Machine-learning estimates for possibly hypothetical materials (not calculations).

ML-r2SCAN with HSE06 band edges run on PtCoO2/4H-SiC(0001) stack (remark: this method failed a lab check) finished: electron barrier = 1.83 eV
ML-r2SCAN run on SiO2/HfO2 (amorphous, oxide dipole layer with Na/Eu = 75/25) (remark: a learned potential made the glass; this method failed a lab check; the HfO2 is largely crystalline) finished: threshold shift = -1.346 V
ML-HSE06 + SOC run on junction between AlAs0.5P0.5 and Ge, (001) orientation, at the in-plane lattice constant of GaAs (remark: this method failed a lab check) finished: hole barrier from the first layer into the second = -1.40 eV
ML-r2SCAN run on Ta4Sn3 in C2/m finished: formation energy = 0.01 eV per atom